Predictions of a model fitted to DFT (not calculations).

ML-DFT (r2SCAN) run on a-Hf0.56Al0.26Zr0.18O1.314N0.371 (remark: a learned potential made the glass) finished: static dielectric constant ε0 = 20
ML-DFT (r2SCAN) run on a-(Ga2O3)0.389(SnO2)0.611 (remark: a learned potential made the glass) finished: static dielectric constant ε0 = 13
ML-DFT (r2SCAN) run on a-Ta0.6Si0.4O0.898N0.935 (remark: a learned potential made the glass) finished: static dielectric constant ε0 = 16
ML-DFT (r2SCAN) run on amorphous Ge77Ca12B11 oxynitride with 8% N (remark: a learned potential made the glass) finished: static dielectric constant ε0 = 8
ML-DFT (r2SCAN) run on amorphous Al76Sr24 oxide (remark: a learned potential made the glass) finished: static dielectric constant ε0 = 9
ML-DFT (r2SCAN) run on a-(TeO2)0.802(Lu2O3)0.162(Ta2O5)0.036 (remark: a learned potential made the glass) finished: static dielectric constant ε0 = 17
ML-DFT (r2SCAN) run on a-(Ga2O3)0.802(BaO)0.198 (remark: a learned potential made the glass) finished: static dielectric constant ε0 = 11
ML-DFT (r2SCAN) run on a-Al15Te27S58 (remark: a learned potential made the glass) finished: static dielectric constant ε0 = 15
ML-DFT (r2SCAN) run on a-Si0.87B0.13O0.352N1.055 (remark: a learned potential made the glass) finished: static dielectric constant ε0 = 7.2
ML-DFT (r2SCAN) run on a-(Al2O3)0.295(ZrO2)0.485(Ta2O5)0.22 (remark: a learned potential made the glass) finished: static dielectric constant ε0 = 16
ML-DFT (r2SCAN) run on a-(Al2O3)0.296(In2O3)0.243(Ga2O3)0.2(SnO2)0.261 (remark: a learned potential made the glass) finished: static dielectric constant ε0 = 12
ML-DFT (r2SCAN) run on amorphous Y51Al49 oxide (remark: a learned potential made the glass) finished: static dielectric constant ε0 = 14
ML-DFT (r2SCAN) run on amorphous Zr57B18Si15Mg10 oxide (remark: a learned potential made the glass) finished: static dielectric constant ε0 = 15
ML-DFT (r2SCAN) run on a-Si0.71Nb0.29O0.858N0.858 (remark: a learned potential made the glass) finished: static dielectric constant ε0 = 11
ML-DFT (r2SCAN) run on a-Ge17Sb22Se61 (remark: a learned potential made the glass) finished: static dielectric constant ε0 = 16
ML-DFT (r2SCAN) run on a-Ge24As13Se63 (remark: a learned potential made the glass) finished: static dielectric constant ε0 = 9
ML-DFT (r2SCAN) run on a-Co20Ge18Se62 (remark: a learned potential made the glass) finished: static dielectric constant ε0 = 10
ML-DFT (r2SCAN) run on a-Ge5Sb34Se61 (remark: a learned potential made the glass) finished: static dielectric constant ε0 = 24
ML-DFT (r2SCAN) run on amorphous Sb oxynitride with 27% N (remark: a learned potential made the glass) finished: static dielectric constant ε0 = 24
ML-DFT (r2SCAN) run on amorphous Ta67Y33 oxide (remark: a learned potential made the glass) finished: static dielectric constant ε0 = 19
ML-DFT (r2SCAN) run on amorphous In57Ga34Sn9 oxide (remark: a learned potential made the glass) finished: static dielectric constant ε0 = 15
ML-DFT (r2SCAN) run on a-Si40N8H52 (at.%, 2.211 g/cc) (remark: a learned potential made the glass) finished: static dielectric constant ε0 = 10
ML-DFT (r2SCAN) run on a-(GeO2)0.573(In2O3)0.274(ZnO)0.153 (remark: a learned potential made the glass) finished: static dielectric constant ε0 = 12
ML-DFT (r2SCAN) run on a-(CaO)0.56(HfO2)0.44 (remark: a learned potential made the glass) finished: static dielectric constant ε0 = 15
ML-DFT (r2SCAN) run on a-(In2O3)0.19(GeO2)0.357(ZnO)0.25(SnO2)0.202 (remark: a learned potential made the glass) finished: static dielectric constant ε0 = 13
ML-DFT (r2SCAN) run on a-(Al2O3)0.527(TeO2)0.473 (remark: a learned potential made the glass) finished: static dielectric constant ε0 = 11
ML-DFT (r2SCAN) run on a-(ZrO2)0.844(P2O5)0.156 (remark: a learned potential made the glass) finished: static dielectric constant ε0 = 16
ML-DFT (r2SCAN) run on Ga85Si15 metallic glass (remark: a learned potential made the glass) finished: static dielectric constant ε0 = 19
ML-DFT (r2SCAN) run on a-(Bi2O3)0.299(SiO2)0.481(TeO2)0.221 (remark: a learned potential made the glass) finished: static dielectric constant ε0 = 16
ML-DFT (r2SCAN) run on amorphous P49Ir51 at 2.188 g/cm³ (remark: a learned potential made the glass) finished: static dielectric constant ε0 = 17
ML-DFT (r2SCAN) run on amorphous Co89Sn11 oxide (remark: a learned potential made the glass) finished: static dielectric constant ε0 = 14
ML-DFT (r2SCAN) run on a-Ag44Se18S38 (remark: a learned potential made the glass) finished: static dielectric constant ε0 = 18